Machine-learning estimates, not calculations

NaCl-type ThSe(100) deposited on tetragonal TaMoN(001) / ML-estimated r²SCAN+rVV10 / work per unit area to separate the interface into two free surfaces 1.5 J m⁻²
fcc Cu(100) deposited on L12 NbIr₃(110) / ML-estimated r²SCAN+rVV10 / work per unit area to separate the interface into two free surfaces 3.9 J m⁻²
orthorhombic Cu₂GeTe₃(010) deposited on hexagonal CuAlO₂(101̄0) / ML-estimated r²SCAN+rVV10 (remark: this method failed a lab check: work of separation) / work per unit area to separate the interface into two free surfaces 0.4 J m⁻²
Pmmn RuB2(001) on C2/m Ni3Sn4(001) / ML-estimated r²SCAN+rVV10 / work per unit area to separate the interface into two free surfaces 3.2 J m⁻²
orthorhombic Fe₃C(110) deposited on cubic Li₃Sb(111) / ML-estimated r²SCAN+rVV10 (remark: this method failed a lab check: work of separation) / work per unit area to separate the interface into two free surfaces 1.5 J m⁻²
orthorhombic AuSn₄(010) deposited on rhombohedral NaYS₂(101̄4) / ML-estimated r²SCAN+rVV10 (remark: this method failed a lab check: work of separation) / work per unit area to separate the interface into two free surfaces 0.6 J m⁻²
cubic Laves phase YNi₂(111) deposited on trigonal SrMg₂Bi₂(0001) / ML-estimated r²SCAN+rVV10 (remark: this method failed a lab check: work of separation) / work per unit area to separate the interface into two free surfaces 2.1 J m⁻²
I41/amd YVO4(100) on R-3m KNdS2(0001) / ML-estimated r²SCAN+rVV10 / work per unit area to separate the interface into two free surfaces 0.4 J m⁻²
hexagonal Ta₄AlC₃(0001) deposited on trigonal MgBr₂(0001) / ML-estimated r²SCAN+rVV10 (remark: this method failed a lab check: work of separation) / work per unit area to separate the interface into two free surfaces 0.2 J m⁻²
C49 ZrSi₂(001) deposited on tetragonal FePt(100) / ML-estimated r²SCAN+rVV10 / work per unit area to separate the interface into two free surfaces 3.7 J m⁻²
K(110) deposited on VSi-terminated A15-structured V₃Si(001) / ML-estimated r²SCAN+rVV10 (remark: this method has passed no lab check, and failed one on pairs that react) / reversible work per unit area to separate the interface into two free surfaces 1.1 J m⁻²
hexagonal NiAs(101̄0) deposited on rhombohedral InF₃(011̄2) / ML-estimated r²SCAN+rVV10 (remark: this method failed a lab check: work of separation) / work per unit area to separate the interface into two free surfaces 0.5 J m⁻²
cubic RuAl(100) deposited on tetragonal MgF₂(110) / ML-estimated r²SCAN+rVV10 (remark: this method failed a lab check: work of separation) / work per unit area to separate the interface into two free surfaces 0.8 J m⁻²
Fm-3m Cu(110) on Fm-3m Pt(100) / ML-estimated r²SCAN+rVV10 / work per unit area to separate the interface into two free surfaces 3.9 J m⁻²
hexagonal Pd₂Si(0001) deposited on hexagonal V₂AlC(0001) / ML-estimated r²SCAN+rVV10 / work per unit area to separate the interface into two free surfaces 4.1 J m⁻²
hexagonal V₂AlC(0001) deposited on tetragonal NbP(101) / ML-estimated r²SCAN+rVV10 / work per unit area to separate the interface into two free surfaces 4.6 J m⁻²
C40 TaGe₂(101̄0) deposited on α-BiTaO₄(110) / ML-estimated r²SCAN+rVV10 (remark: this method failed a lab check: work of separation) / work per unit area to separate the interface into two free surfaces 2 J m⁻²
CuAu(101) deposited on orthorhombic perovskite-structured NaTaO₃(001) / ML-estimated r²SCAN+rVV10 (remark: this method failed a lab check: a work of adhesion's change between two substrates) / reversible work per unit area to separate the interface into two free surfaces 0.7 J m⁻²
CoAl(110) on Sr-ended SrHfO3(010) (orthorhombic perovskite structure) / ML-estimated r²SCAN+rVV10 (remark: this method failed a lab check: a work of adhesion's change between two substrates) / reversible work per unit area to separate the interface into two free surfaces 1 J m⁻²
Co(0001) deposited on δ-MoN-structured MoN(101̄0) / ML-estimated r²SCAN+rVV10 (remark: this method has passed no lab check, and failed one on pairs that react) / reversible work per unit area to separate the interface into two free surfaces 3.1 J m⁻²
I4/mmm Gd2BiO2(001) on Fd-3m YNi2(100) / ML-estimated r²SCAN+rVV10 / work per unit area to separate the interface into two free surfaces 2.4 J m⁻²
rhombohedral Ni₃Se₂(011̄2) deposited on TiSi₂(010) (Cmcm) / ML-estimated r²SCAN+rVV10 / work per unit area to separate the interface into two free surfaces 2.2 J m⁻²
AlB2-type YSi₂(101̄0) deposited on defect chalcopyrite ZnIn₂Se₄(100) / ML-estimated r²SCAN+rVV10 (remark: this method failed a lab check: work of separation) / work per unit area to separate the interface into two free surfaces 0.7 J m⁻²
cubic C(111) deposited on tetragonal ZrO₂(001) / ML-estimated r²SCAN+rVV10 / work per unit area to separate the interface into two free surfaces 2.8 J m⁻²